| Crystal | Space group | Theory | Result |
|---|---|---|---|
| AlFe3Mg4 | P4/mmm, No. 123 | ML-r2SCAN | atomisation energy per atom including spin-orbit effects 2.89 eV per atom |
| GaAs0.875P0.125/Al0.375Ga0.625As on GaAs(001) | - | ML-HSE06+SOC | predicted band gap Eg of GaAs0.875P0.125 1.41 eV |
| Sn2MgSrSe4 | P2/m, No. 10 | ML-r2SCAN+rVV10 shifted to the HSE06 gap | birefringence Δn at 589 nm 0.221 |
| Ba5Ge3 | P4/ncc | ML-r2SCAN | ε2 at 0.75 eV excluding the intraband (Drude) term 10.0 |
| FeSiN | P4/mbm, No. 127 | ML-r2SCAN | total solar absorptance of an opaque surface 55.8 % |
| Y2Cr7Co7Ge17 | C2/m | ML-r2SCAN | absolute value of the spin polarization at EF 0.8 % |
| RhFeGa5Ti2Sc4 | P3m1, No. 156 | ML-r2SCAN | DFT+SOC formation energy -0.62 eV per atom |
| ZnAsS3 | C2/m, No. 12 | ML-r2SCAN | band gap Eg neglecting spin-orbit coupling (r2SCAN) 1.78 eV |